Cd3B7O13I (R3c), at 300 K; ML-r2SCAN+U; wavenumber below which vibrational modes carry 90% of the heat current 348 cm⁻¹
rhombohedral Nd₆PO₁₂ (#148); ML-DFT (r2SCAN); ρ_0λ product 83 ×10⁻¹⁶ Ω m²
Ni2HfO4 (P42/mmc); ML-r2SCAN+U; shear-wave speed c_s 2.74 km s⁻¹
Rb2Co3Se4 (Ibam), (112) surface; ML-DFT (r2SCAN); estimated E_gap at the surface 0.77 eV
monoclinic YPd₄Ga₃ (#6); ML-DFT (r2SCAN); shear-wave speed c_s 2.03 km s⁻¹
rhombohedral K₃LiHf₃S₈ (#166); ML-r2SCAN+SOC; coefficient α of the SOC-induced valence-band spin splitting 0.0000 eV Å
hexagonal Nb₃CuGa₃Si₂ (#189); ML-DFT (r2SCAN); elastic tensor component C11 239 GPa
monoclinic Sr₂YCoO₅ (#14); ML-r2SCAN+U shifted to the HSE06 gap; zero-frequency electronic refractive index 1.93